Compound  Theory  Remark  Work of separation W_sep [J/m2]
bilayer InGeTe  ML-r²SCAN+rVV10  this method failed a lab check  0.25